To the reader: each result here is what a machine-learned model estimates the named functional would give, not a calculation or measurement. Some random noise has been added.

In estimated HSE06, the total binding energy (fully separated minus clustered, neutral charge states throughout) associated with the vacancy-centred In2BeV cluster in diamond cubic Si is about 5.1 eV.
For a system consisting of the Au(111)/rhombohedral oxyfluoride-structured YOF(0001) boundary decorated with B at 4.0 atoms per nm² (remark: not checked against measurements), the estimated r2SCAN relaxed work of separation is 0.2 J/m².
Next is Cr(110) on scheelite-structured PbWO4(101) with a sheet density of 1.2e15 C atoms per cm² trapped beneath the film (remark: not checked against measurements), where estimated r2SCAN puts the relaxed separation energy per unit area at 0.09 J/m².
The estimated HSE06 value of the interstitial detachment energy (cost of moving the added interstitial far from the cluster, all species neutral) for an interstitial N atom attached to a monovacancy with two Mg substituted in its first shell in Si (silicon) is about 4.0 eV.
Note that the estimated r2SCAN bulk-to-interface segregation energy for interstitial Ta at the interface between NiGe and Si(111) (remark: an idealized interface) is -2.8 eV.
Using estimated r2SCAN, we find that the relaxed separation energy per unit area for the Ni(001)/Mg-terminated cubic perovskite-structured KMgF3(001) interface after the addition of B at 6.4 atoms per nm² (remark: not checked against measurements) is about 0.37 J/m².
Q: What is the estimated HSE06 E_bind (isolated defects minus complex) for neutral pair from neutral constituents for the Mn-Ta pair (Mn_{Si}–Ta_{Si}) in zincblende SiGe (No. 216, an ordered alloy)? A: about 1.2 eV.
If you need the dopant segregation energy (positive if the dopant prefers the semiconductor interior to every interface site) for the C_i defect at the SiGe(100) face beneath a layer of TaC (remark: an idealized interface), estimated r2SCAN gives about -2.6 eV.
Based on estimated HSE06, the total complex binding energy (summed formation energies of the neutral constituents minus that of the neutral cluster) for a vacancy decorated with three Se and one Sn on adjacent substitutional sites in α-Ge is estimated at 6.82 eV.
For the incremental interstitial binding energy for interstitial Zn trapped by a monovacancy with one In substituted in its first shell in germanium (remark: all defects neutral), the estimated HSE06 value is 3.4 eV.
The segregation energy per dopant atom for Ru at an interstitial site in the interfacial region of VSi2/SiGe(100) (remark: an idealized interface), according to estimated r2SCAN, is -2.7 eV.
Applied to Au(111) on O-terminated delafossite-structured PdCoO2(0001) with C at an areal density of 10.4 nm^-2 between them (remark: not checked against measurements), estimated r2SCAN gives the relaxed interfacial work of separation as about 0.4 J/m².
Here the pairing energy (neutral pair from neutral constituents, > 0 is attractive) for a pair made of interstitial titanium and substitutional tungsten in diamond-cubic germanium is given by estimated HSE06 as 2.1 eV.
For arsenic at the hafnium position adjacent to titanium at the zirconium position (AsHf–TiZr) in HfZrO₄ (HZO) (Pc, #7, long-range-ordered alloy), the E_bind for neutral pair from neutral constituents (isolated defects minus complex) at the estimated HSE06 level of theory is 0.82 eV.
Method: estimated HSE06; property: E_b for neutral defects (positive if bound); structure: a hafnium atom occupying a germanium lattice site complexed with a silicon vacancy in zinc-blende SiGe (alloy with ordered site occupancy); value: 2.8 eV.
The estimated r2SCAN energy of segregation (dopant at the optimal interface site minus dopant in the semiconductor) for substitutional Mg on the Si site sitting between the V3Si (A15) film and the Si(110) surface (remark: an idealized interface) is -2.7 eV.
The estimated r2SCAN result for the dopant segregation energy (best interface site relative to the semiconductor interior, negative if the interface is preferred) of the CaGe/Si(100) interface with substitutional Be (remark: an idealized interface) is -1.1 eV.
